Machine-learning estimates for materials that may not exist

According to ML-r2SCAN, AgPr2(SeO4)2F3 in C2/c has a Young's modulus E of 89 GPa.
According to ML-r2SCAN, La4MnCo7P7N in Immm has a Young's modulus E of 203 GPa.
According to ML-r2SCAN, In3ZnSn4 in P4/mmm has a Young's modulus E of 16.7 GPa.
According to ML-r2SCAN+U, Sm2FeGeO6 in P-1, no. 2 has a Young's modulus E of 165 GPa.
According to ML-r2SCAN, Co2MgGe6 (cobalt magnesium germanide) in P-3m1, no. 164 has a Young's modulus E of 104 GPa.
At the ML-r2SCAN level, intermetallic Al6Re5Sn4 in P4_122, no. 91 shows a Young's modulus E of 234 GPa.
According to ML-r2SCAN, intermetallic CrCu5Pt3 in Imm2, no. 44 has a Young's modulus E of 187 GPa.
According to ML-r2SCAN, Ta4Ge (tantalum germanide) in P2_1/c, no. 14 has a Young's modulus E of 192 GPa.